# Learned estimates of DFT results for real and hypothetical materials (not first-principles results)

Formula; Space group; Case; Functional; Remark; Result
B₆ReSc₂; Pbam, #55; Sc–B antisite pair, charge: 0; ML-r²SCAN; -; E_f (close antisite pair) 6.87 eV
ScNi3Co2; C2/m; (10-1) surface; an ML model of the study of adsorption in HSE06+D4 (starting from r2SCAN+rVV10's structures); -; HSE06-D4 adsorption energy of CO -2.38 eV
FrO₄Re; P2₁/c, #14; -; ML-PBE0; without LO-TO splitting; highest-frequency Γ mode without LO–TO splitting 1015 1/cm
Sm2CuS; Cmcm; -; ML-HSE; 4f levels left out; estimated band gap 0.00 eV